Machine-learned estimates follow: all values approximate what the named method would give, and none is a calculation or measurement. Some random noise has been added.

Q: What is the ML-predicted HSE06 neutral binding energy (referenced to the two isolated neutral defects, positive if pairing is favoured) for an interstitial vanadium atom immediately neighbouring the Sb-on-La substitution in hexagonal La2O3? A: 2.27 eV.
Question: For monolayer MoTe2 containing a single Zr adatom and an adsorbed Zn atom as nearest neighbours, what is the pair dissociation energy (energy needed to split the neutral pair into isolated neutral defects) in ML-predicted HSE06? Answer: 0.0 eV.
Property: neutral-pair binding energy (positive when the pair is more stable than its separate neutral parts); system: a complex of substitutional Bi on the Si site and a vacant O site at nearest-neighbour separation in ZrSiO4; ML-predicted HSE06 value: 5.22 eV.
With ML-predicted HSE06, the defect-defect binding energy for GaAs (F-43m) with substitutional O on the As site sitting right next to one Al atom in place of a host Ga atom (remark: all defects neutral) is about 0.4 eV.
Evaluating the binding energy for substitutional Mo on the Ga site paired with Y substituting for Ga at nearest-neighbour distance in zinc-blende GaP (remark: all defects neutral) with ML-predicted HSE06 gives about 0.5 eV.
Applied to quartz-type GeO2 containing Cr at a site normally held by Ge and an extra Cl atom between lattice sites as nearest neighbours (remark: all defects neutral), ML-predicted HSE06 gives the binding energy as 2.05 eV.
Method: ML-predicted HSE06; property: neutral binding energy (referenced to the two isolated neutral defects, positive if pairing is favoured); structure: an interstitial Hf atom directly beside Cd on the Zr sublattice in monoclinic ZrO2; value: 7.05 eV.
The ML-predicted HSE06 prediction for the binding energy of bulk 2H-WSe2 with one Ti atom in an interstitial position sitting right next to substitutional Co on the W site (remark: all defects neutral) is 3.5 eV.
Our ML-predicted HSE06 estimate of the neutral complex binding energy for Cd substituting for La and Pt occupying one La site side by side in LaAlO3 (R-3c) is 0.1 eV.
At the ML-predicted HSE06 level, the complex binding energy (sum of the two neutral formation energies minus that of the neutral pair) for an interstitial Fe atom with an interstitial Fe atom as its nearest neighbour in wurtzite ZnO is 1.2 eV.
Next is the O vacancy with the Ag_Hf substitutional defect as its nearest neighbour in HfZrO4 (Pc), where ML-predicted HSE06 puts the complex binding energy (sum of the two neutral formation energies minus that of the neutral pair) at 5.8 eV.
For interstitial C in the first coordination shell of one Ti atom in place of a host Si atom in SiC (F-43m) (remark: all defects neutral), we find the ML-predicted HSE06 binding energy to be 1.0 eV.
ML-predicted HSE06 | a complex of the S adatom and one F atom adsorbed on the sheet at nearest-neighbour separation in monolayer MoTe2 (remark: all defects neutral) | pair binding energy | 1.5 eV
Result for a single Au atom replacing In next to a single Bi atom replacing O in bixbyite In2O3, ML-predicted HSE06 level, binding energy (neutral pair relative to its separate neutral parts, positive if bound): 2.4 eV.
In this work, the pair binding strength (energy by which the neutral pair lies below its separate neutral constituents) for the Y-on-Ga substitution and a single W atom replacing Ga side by side in zinc-blende GaAs at the ML-predicted HSE06 level is 0.3 eV.
Density functional theory with ML-predicted HSE06 puts the neutral-state binding energy for Si on the In sublattice in the first coordination shell of one Ca atom in place of a host Zn atom in crystalline InGaZnO4, with Ga and Zn ordered in rows at about 0.6 eV.
